ML estimates for materials that may not exist (not first-principles results).

[ML-r2SCAN] Al2SiSe (Pna21), temperature: 300: direction-averaged phonon thermal conductivity of the isotopically pure crystal at 300 K from the Boltzmann transport equation with r2SCAN = 15.8 W/(m·K)